Within ML-r2SCAN, Fe on top of a-HfO2 (remark: a learned potential made the glass) is found to have a work of separation W_sep without relaxation of 2.38 J/m^2.
Within ML-r2SCAN, Rh3Cr on amorphous SiO2 (remark: a learned potential made the glass) is found to have a work of separation W_sep without relaxation of 0.77 J/m^2.
crystalline NbZrC2 on top of a-HfO2 was studied in ML-r2SCAN (remark: a learned potential made the glass), where its work of separation W_sep without relaxation equals 1.71 J/m^2.
CaGa on top of a-Al2O3 was studied in ML-r2SCAN (remark: a learned potential made the glass), where its work of separation W_sep without relaxation equals 2.34 J/m^2.
Within ML-r2SCAN, Bi3Fe on top of a-ZrO2 (remark: a learned potential made the glass) is found to have a work of separation W_sep without relaxation of 0.18 J/m^2.
Within ML-r2SCAN, Sn3Sc on top of a-HfSiO4 (remark: a learned potential made the glass) is found to have a work of separation W_sep without relaxation of 0.86 J/m^2.
Within ML-r2SCAN, Al3Ti on top of a-HfO2, with 4.5 O/nm² at the interface (remark: a learned potential made the glass) is found to have a work of separation W_sep without relaxation of 2.92 J/m^2.
largely disordered Al3Be on top of a-Al2O3, with 2 O/nm² at the interface was studied in ML-r2SCAN (remark: a learned potential made the glass), where its work of separation W_sep without relaxation equals 2.26 J/m^2.
Si3Zr on amorphous ZrO2 was studied in ML-r2SCAN (remark: a learned potential made the glass), where its work of separation W_sep without relaxation equals 1.81 J/m^2.
Within ML-r2SCAN, crystalline Hf3WN4 on amorphous HfO2 (remark: a learned potential made the glass) is found to have a work of separation W_sep without relaxation of 1.41 J/m^2.
Ni3Zr on top of a-SiO2 was studied in ML-r2SCAN (remark: a learned potential made the glass), where its work of separation W_sep without relaxation equals 1.35 J/m^2.
crystalline Nb3Re on top of a-Al2O3, with 4.5 O/nm² at the interface was studied in ML-r2SCAN (remark: a learned potential made the glass), where its work of separation W_sep without relaxation equals 2.52 J/m^2.